Estimates, from a fitted model

# ML-estimated band gap energy [eV]; ML-estimated high-frequency dielectric constant
SiO1.85B0.15: 7.5, 2.39
Sn0.02TePb0.98: 0.27, 32.6
HMg2Ta3O10: 4.1, 4.08
CeK0.8Tl0.2Se4: 1.4, 7.4
Bi1 K1 O4 Se1 W1: 2.1, 5.2
silver barium tin sulfide (Ag3.3Ba6Sn3.7S16): 2.1, 5.7
Ca2 Co1 H6 O6: 3.6, 2.99
Zn3S0.3Se2.7O10: 4.8, 3.33